- LaY2GaO6 (Cc, no. 9), neutral O vacancy defect (v_O), O-rich growth conditions: ML-r²SCAN ΔE_f 5.07 eV
- Ge4TiAs (P4/mcc), neutral Ti vacancy, Ti-rich: ML-r²SCAN ΔE_f 2.83 eV
- Au8Ga2Ge (C2/m, no. 12), neutral Au vacancy defect (v_Au), Au-rich growth conditions: ML-r²SCAN ΔE_f 0.18 eV
- In3AlP4 (P-43m, no. 215), neutral P vacancy defect (v_P), P-rich growth conditions: ML-r²SCAN+rVV10 ΔE_f 3.43 eV
- Hf6Pd7Ga16 (Fm-3m, no. 225), neutral Pd vacancy defect (v_Pd), Pd-rich growth conditions: ML-r²SCAN ΔE_f 1.23 eV
- AgCrTiS4 (Cm), neutral S vacancy, S-rich: ML-r²SCAN+rVV10 ΔE_f 1.90 eV
- CuAl2Si2O7F2 (Pnma, no. 62), neutral O vacancy defect (v_O), O-rich growth conditions: ML-r²SCAN ΔE_f 5.30 eV
- Al6O (R-3m, no. 166), neutral Al vacancy defect (v_Al), Al-rich growth conditions: ML-r²SCAN ΔE_f 0.54 eV
- lanthanum oxide (La2O3) (P-3m1, no. 164), neutral O vacancy defect (v_O), O-rich growth conditions: ML-r²SCAN ΔE_f 6.52 eV
- Cr3IrN (Pm-3m, no. 221), neutral N vacancy defect (v_N), N-rich growth conditions: ML-r²SCAN ΔE_f 2.38 eV
- GaSc3N4 (P-43m, no. 215), neutral N vacancy defect (v_N), N-rich growth conditions: ML-r²SCAN ΔE_f 3.73 eV
- U3NiZr4 (Pmn21), neutral U vacancy, U-rich: ML-r²SCAN ΔE_f 2.07 eV